Estimates for ideal, clean interfaces

PbTe(100) grown on K2PdCl4(001); ML-r2SCAN+rVV10; work of separation 0.23 J/m²
Nb(110) on top of molybdenum disilicide-type WSi2(101); ML-r2SCAN+rVV10 (remark: this method has passed no lab check, and failed one on pairs that react); work of separation 4.19 J/m²